Surrogate-model predictions for known or invented materials (not simulated directly):

Ca2AgScO4 [P4/mmm] by ML-r²SCAN => predicted energy band gap 1.9 eV
MoPb3O4 [Pc] by ML-r²SCAN => predicted energy band gap 0.0 eV
Zn4Te3O [Pmn21] by ML-r²SCAN => predicted energy band gap 1.1 eV
Cs2TiSe3 [P21/c] by ML-r²SCAN => predicted energy band gap 1.4 eV
Mg4Mn5Cu6F40 [R-3m] by ML-r²SCAN+U => predicted energy band gap 1.0 eV
TaReSiGePd5 [I4mm] by ML-r²SCAN+rVV10 => predicted energy band gap 0.0 eV
ErMoB3 [P21/m] by ML-r²SCAN (remark: 4f levels left out) => predicted energy band gap 0.0 eV
Y6Mg12Ge4Pd2Au9 [P-6m2] by ML-r²SCAN => predicted energy band gap 0.0 eV
Ba4PdO6 [R-3c] by ML-r²SCAN => predicted energy band gap 1.8 eV
PdPt2Si2 [P21/m] by ML-r²SCAN => predicted energy band gap 0.0 eV
ScSe3 [P21/m] by ML-rev-vdW-DF2 => predicted energy band gap 0.0 eV
RbCaBrCl2 [P4mm] by ML-r²SCAN+rVV10 => predicted energy band gap 5.4 eV
SrMnSnAs2 [C2/m] by ML-r²SCAN => predicted energy band gap 0.0 eV
Nb2B2WO9 [P42/mnm] by ML-r²SCAN+rVV10 => predicted energy band gap 0.1 eV
CsZnRhF6 [Imma] by ML-r²SCAN => predicted energy band gap 1.6 eV
Zn5Ge3 [P63/mcm] by ML-r²SCAN => predicted energy band gap 0.0 eV
HfRhSbO6 [P-31c] by ML-r²SCAN+U => predicted energy band gap 2.2 eV
Sr2TePtO6 [I4cm] by ML-r²SCAN => predicted energy band gap 1.1 eV
SmTiSi2 [Amm2] by ML-r²SCAN (remark: 4f levels left out) => predicted energy band gap 0.0 eV
PdNbO4 [Cmmm] by ML-r²SCAN => predicted energy band gap 0.0 eV
Ba10Y5Cu15O33 [P-1] by ML-r²SCAN => predicted energy band gap 0.0 eV
MnNb6Co2Mo3 [Pma2] by ML-r²SCAN => predicted energy band gap 0.0 eV
Na3Re4O12 [Im-3] by ML-r²SCAN => predicted energy band gap 0.0 eV
Na2ThCu2PdS6 [P21] by ML-r²SCAN+rVV10 => predicted energy band gap 0.2 eV